compound; symmetry; case; theory; remark; result
Al2InSb9O18; R-3; -; ML-r²SCAN; -; bulk modulus 36.0 GPa
Be3SSe2; P31; -; ML-DD-RSH-CAM with spin-orbit coupling; -; estimated band gap 4.22 eV
Al₀.₈₁₂₅In₀.₁₈₇₅As/Al₀.₈₇₅Ga₀.₁₂₅As₀.₆₂₅Sb₀.₃₇₅ heterostructure on GaAs(001); -; -; ML-HSE06 + SOC; this method failed a lab check; hole barrier from the first layer into the second -0.58 eV
TlAlGeS₃; P2₁/m; P incorporated on the Ge sublattice; ML-r2SCAN with HSE06 band edges; further charges may be stable; transition level above valence band (+1/0) 0.68 eV
Ti₂N; Pbcn; -; ML-r²SCAN; without LO-TO splitting; highest zone-center phonon 632 cm⁻¹
V₆Ga₅; Ibam; paired Ga-on-V and V-on-Ga antisites, charge: 0; ML-r²SCAN; -; energy to exchange two nearby atoms 1.45 eV
TiCo4Al; F-43m; (100) surface; ML-r²SCAN; -; surface energy 2.40 J/m²
glassy germanium titanium boron oxynitride (Ti/(Ge+Ti+B) = 0.07, B/(Ge+Ti+B) = 0.03, N/(N+O) = 0.83); -; -; ML-r²SCAN; a learned potential made the glass; static dielectric constant 11.5
Pb3YGa2O9; Cm; -; ML-r2SCAN+U; -; hole mass 3.06 m_e
Mn₂CuSb₃; P4̄m2; (100) facet; ML-r²SCAN; -; surface energy 0.67 J/m²
Ba3In2N4; C2/c; at 300 K; ML-r²SCAN; -; isotopically pure lattice thermal conductivity 1.51 W/(m K)
Nb; Im-3m; dilute Bi solute; ML-r²SCAN; -; heat of solution from its element -0.11 eV
ZnSc₅GaAl₄O₁₆; P2/m; -; ML-HSE06; -; estimated band gap 4.97 eV
lanthanum gallate/BiSc₀.₇₅Al₀.₂₅O₃ heterostructure on Sr₀.₅Pb₀.₅Hf₀.₅Sn₀.₅O₃(001); -; -; an ML model of a dielectric-dependent hybrid + SOC; this method failed a lab check; electron barrier from the first layer into the second -1.12 eV
YZrCoPt₇Rh₄; P4mm; -; ML-r²SCAN; -; shear modulus 98 GPa
amorphous Ba77In14Hf9 oxide; -; -; ML-r2SCAN+rVV10; a learned potential made the glass; formation energy -2.85 eV/atom
Na₄Au₂O; I4/mmm; -; ML-HSE06; -; estimated band gap 0.20 eV
FeSF; P4/nmm; missing F atom; ML-HSE06; further charges may be stable; transition level above valence band (0/-1) 1.64 eV
La₃RhSn; Pnma; (100) facet; ML-r2SCAN+rVV10; -; work function 2.56 eV
C₈H₂₀AgBiI₅Ga; P1̄; -; ML-r2SCAN+rVV10; -; electron effective mass 2.03 electron masses
glassy Li₀.₂₈Ga₀.₁₉As₀.₂₃Se₀.₃; -; -; ML-r²SCAN; a learned potential made the glass; static dielectric constant 13.5
CaSc₂Te₄; Cm; -; ML-r²SCAN; -; shear modulus 23.2 GPa
samarium oxysulfide (011̄1)/RbHgF₃(110) junction; -; -; ML-r2SCAN+rVV10 with HSE06 band edges; 4f levels left out; valence offset (film less substrate) 1.27 eV
MgSiN₂; Pna2₁; Cr incorporated on the Mg sublattice; ML-HSE06; further charges may be stable; transition level above valence band (0/-1) 4.30 eV
Ag₃GdI₆; C2; -; ML-r2SCAN+rVV10; -; hole mass 1.02 m_e
Cs₂Cu₇H₆Ru; C2/m; (001) facet; ML-r²SCAN; -; work function 1.63 eV
barium hydride bromide (001)/copper gallium sulfide (110) junction, coincidence cell 3; -; -; ML-r2SCAN+rVV10 with HSE06 band edges; -; valence offset (film less substrate) -0.69 eV
Ba3Nb2O2(PO4)4; P-1; V on O's site; ML-HSE06; further charges may be stable; transition level above valence band (0/-1) 3.94 eV
La6SnBi; P4/mmm; -; ML-HSE06; -; estimated band gap 0.00 eV
Cu₂ZrGa; Fm3̄m; paired Ga-on-Cu and Cu-on-Ga antisites, charge: 0; ML-r²SCAN; -; energy to exchange two nearby atoms 1.12 eV
ZrCuAg₉SbTe₆Au₃; P2₁; Si incorporated on the Sb sublattice; ML-r2SCAN with HSE06 band edges; further charges may be stable; transition level above valence band (0/-1) 0.02 eV
amorphous Mg40Si36La24 oxynitride with 24% N; -; -; an ML model of a learned potential; -; density 4.00 g/cm³